Predictions of a model fitted to DFT (not calculations):

[ML-r2SCAN+rVV10 with HSE06 band edges] F-43m GaSb(110) on R-3c Al2O3(01-12): VBO (GaSb − Al2O3) = 4.15 eV
[ML-r2SCAN+rVV10 with HSE06 band edges] tetragonal AgYTe2(100)/trigonal HfSe2(0001) interface: VBO (AgYTe2 − HfSe2) = -0.22 eV
[ML-r2SCAN+rVV10 with HSE06 band edges] F-43m GaN(110) on Fm-3m NdN(100) (remark: 4f levels left out): VBO (GaN − NdN) = -1.21 eV
[ML-r2SCAN+rVV10 with HSE06 band edges] MoSi2-type OsAl2(001)/hexagonal MoSe2(0001) interface: VBO (OsAl2 − MoSe2) = 0.44 eV
[ML-r2SCAN+rVV10 with HSE06 band edges] monoclinic As2Te3(001)/cubic BaSnO3(110) interface: VBO (As2Te3 − BaSnO3) = 2.65 eV
[ML-r2SCAN+rVV10 with HSE06 band edges] rhombohedral BaTiO3(11-20)/orthorhombic PtO2(010) interface, coincidence cell 3: VBO (BaTiO3 − PtO2) = -1.08 eV
[ML-r2SCAN+rVV10 with HSE06 band edges] rhombohedral KLuS2(10-14)/cubic Y2Ti2O7(110) interface: VBO (KLuS2 − Y2Ti2O7) = 2.19 eV
[ML-r2SCAN+rVV10 with HSE06 band edges] cubic Li2S(110)/cubic ZnTe(110) interface: VBO (Li2S − ZnTe) = -1.76 eV
[ML-r2SCAN+rVV10 with HSE06 band edges] cubic VFeSb(110)/tetragonal CaMoO4(001) interface, coincidence cell 2: VBO (VFeSb − CaMoO4) = 3.63 eV
[ML-r2SCAN+rVV10 with HSE06 band edges] P-3m1 BaMg2As2(0001) on P42/mnm SnO2(101): VBO (BaMg2As2 − SnO2) = 2.64 eV
[ML-r2SCAN+rVV10 with HSE06 band edges] cubic Ge(110)/cubic CsHgF3(100) interface: VBO (Ge − CsHgF3) = 1.99 eV
[ML-r2SCAN+rVV10 with HSE06 band edges] rhombohedral CrCl3(0001)/trigonal HfSe2(0001) interface: VBO (CrCl3 − HfSe2) = -2.57 eV
[ML-r2SCAN+rVV10 with HSE06 band edges] P21/m ZrS3(001) on Pmc21 AlInN2(100) [wurtzite (11-20)]: VBO (ZrS3 − AlInN2) = -1.01 eV
[ML-r2SCAN+rVV10 with HSE06 band edges] orthorhombic SiS2(010)/cubic CeO2(110) interface: VBO (SiS2 − CeO2) = -0.84 eV
[ML-r2SCAN+rVV10 with HSE06 band edges] cubic ThO2(110)/orthorhombic Sb2Se3(100) interface: VBO (ThO2 − Sb2Se3) = -1.51 eV
[ML-r2SCAN+rVV10 with HSE06 band edges] MgAgAs-type HoAuSn(110)/rhombohedral RhF3(0001) interface (remark: 4f levels left out): VBO (HoAuSn − RhF3) = 2.39 eV
[ML-r2SCAN+rVV10 with HSE06 band edges] hexagonal LaSeF(0001)/α-GaGeTe(0001) interface: VBO (LaSeF − GaGeTe) = -0.10 eV
[ML-r2SCAN+rVV10 with HSE06 band edges] hexagonal BaNiO3(11-20)/α-CaF2(110) interface: VBO (BaNiO3 − CaF2) = 2.38 eV
[ML-r2SCAN+rVV10 with HSE06 band edges] orthorhombic BiVO4(010)/B1 KF(100) interface: VBO (BiVO4 − KF) = 1.29 eV
[ML-r2SCAN+rVV10 with HSE06 band edges] Im-3 IrP3(110) on Pm-3m BaSnO3(110): VBO (IrP3 − BaSnO3) = 3.34 eV
[ML-r2SCAN+rVV10 with HSE06 band edges] tetragonal LaCuOS(001)/cubic Ge(100) interface: VBO (LaCuOS − Ge) = -0.83 eV
[ML-r2SCAN+rVV10 with HSE06 band edges] β-BaB2O4(11-20)/tetragonal BiOI(001) interface: VBO (BaB2O4 − BiOI) = -0.02 eV
[ML-r2SCAN+rVV10 with HSE06 band edges] layered LiNbO2(0001)/β-ThCl4(100) interface: VBO (LiNbO2 − ThCl4) = 4.35 eV
[ML-r2SCAN+rVV10 with HSE06 band edges] Pm-3m BaZrO3(100) on Ia-3 Lu2O3(100): VBO (BaZrO3 − Lu2O3) = 0.17 eV
[ML-r2SCAN+rVV10 with HSE06 band edges] P-3m1 Nd2O2Se(01-11) on P213 ZrOS(100) (remark: 4f levels left out): VBO (Nd2O2Se − ZrOS) = 0.43 eV
[ML-r2SCAN+rVV10 with HSE06 band edges] orthorhombic CrSBr(001)/monoclinic BiVO4(11-1) interface: VBO (CrSBr − BiVO4) = -0.57 eV
[ML-r2SCAN+rVV10 with HSE06 band edges] Fm-3m CaSe(100) on P-3m1 SrMg2Sb2(0001): VBO (CaSe − SrMg2Sb2) = -1.55 eV
[ML-r2SCAN+rVV10 with HSE06 band edges] cubic C(110)/trirutile-type Bi2MgO6(110) interface: VBO (C − Bi2MgO6) = 0.38 eV
[ML-r2SCAN+rVV10 with HSE06 band edges] hexagonal Al5C3N(0001)/SiC(110) [F-43m] interface: VBO (Al5C3N − SiC) = 0.10 eV
[ML-r2SCAN+rVV10 with HSE06 band edges] Pm-3m RbHgF3(110) on Ia-3 Dy2O3(110) (remark: 4f levels left out): VBO (RbHgF3 − Dy2O3) = -0.03 eV
[ML-r2SCAN+rVV10 with HSE06 band edges] cubic Rb2SnCl6(110)/cubic Mg2Si(110) interface: VBO (Rb2SnCl6 − Mg2Si) = -3.48 eV
[ML-r2SCAN+rVV10 with HSE06 band edges] P-4m2 InGaP2(100) [zincblende (110)] on Fm-3m K2Se(110), fit 2: VBO (InGaP2 − K2Se) = 1.21 eV